Estimates, from a fitted model

# ML-estimated heat of formation [eV atom⁻¹]; ML-estimated melting point [kelvin]; ML-estimated bulk modulus [GPa]
AsPt2: -0.27, 1301, 198
Co(NaO)2: -1.50, 1251, 59
Eu4Sb4IrAu10: -0.61, 1220, 75
PrP5BiRuO17: -2.41, 1226, 59
Hf0.85La0.15O1.925: -3.84, 2462, 185
ZnRu: -0.07, 1641, 186
NbAlV2: -0.21, 1780, 160
LaO2: -3.27, 2513, 146